compound; symmetry; theory; predicted electronic band gap [eV]
iron aluminum silicide (Fe3AlSi2); P4/mmm, No. 123; ML-r2SCAN; 0.00